Machine-learning estimates, not calculations

- ScS(100) (Fm-3m) deposited on AcH2(111) (Fm-3m): ML-predicted r2SCAN+rVV10 work of separation 1 J/m²
- Ag(111) (Fm-3m) deposited on Gd2BiO2(103) (I4/mmm): ML-predicted r2SCAN+rVV10 work of separation 1.1 J/m²
- I4/mcm CoSn2(110) on F-43m AlSb(100): ML-predicted r2SCAN+rVV10 (remark: this method failed a lab check: work of separation) work of separation 1.8 J/m²
- NaHF2(11-20) (R-3m) deposited on WSe2(0001) (P6_3/mmc): ML-predicted r2SCAN+rVV10 work of separation 0.3 J/m²